{"compound": "Ca4Sc3Ge2Rh7", "space_group": "No. 12", "method": "ML-r2SCAN", "abs. cross section per particle volume (small sphere in water, 400–700 nm) [μm²/μm³]": 18.5}
{"compound": "NbTi3C2S2", "space_group": "No. 156", "method": "ML-r2SCAN", "abs. cross section per particle volume (small sphere in water, 400–700 nm) [μm²/μm³]": 18.3}
{"compound": "Y6Ta4Mn3Al9Mo6", "space_group": "No. 216", "method": "ML-r2SCAN", "abs. cross section per particle volume (small sphere in water, 400–700 nm) [μm²/μm³]": 12.4}
{"compound": "intermetallic Ba2RhPd4Sc3", "space_group": "No. 115", "method": "ML-r2SCAN", "abs. cross section per particle volume (small sphere in water, 400–700 nm) [μm²/μm³]": 22.0}
{"compound": "intermetallic BaNi2Zn3", "space_group": "No. 191", "method": "ML-r2SCAN", "abs. cross section per particle volume (small sphere in water, 400–700 nm) [μm²/μm³]": 19.6}
{"compound": "yttrium cobalt germanide (Y2CoGe6)", "space_group": "No. 225", "method": "ML-r2SCAN", "abs. cross section per particle volume (small sphere in water, 400–700 nm) [μm²/μm³]": 11.6}
{"compound": "Hf15AlZn4Ga4Fe12", "space_group": "No. 140", "method": "ML-r2SCAN", "abs. cross section per particle volume (small sphere in water, 400–700 nm) [μm²/μm³]": 12.1}
{"compound": "intermetallic La2Ni2Zn", "space_group": "No. 15", "method": "ML-r2SCAN", "abs. cross section per particle volume (small sphere in water, 400–700 nm) [μm²/μm³]": 14.5}
{"compound": "intermetallic Zr4CoIr", "space_group": "No. 97", "method": "ML-r2SCAN", "abs. cross section per particle volume (small sphere in water, 400–700 nm) [μm²/μm³]": 13.5}
{"compound": "intermetallic Be4Al3NiPd6", "space_group": "No. 139", "method": "ML-r2SCAN", "abs. cross section per particle volume (small sphere in water, 400–700 nm) [μm²/μm³]": 26.9}
{"compound": "LiMg2ScAl2ZnPt3", "space_group": "P-3m1", "method": "ML-r2SCAN", "abs. cross section per particle volume (small sphere in water, 400–700 nm) [μm²/μm³]": 23.3}
{"compound": "lanthanum copper oxide (La3CuO)", "space_group": "No. 62", "method": "ML-r2SCAN", "abs. cross section per particle volume (small sphere in water, 400–700 nm) [μm²/μm³]": 28.4}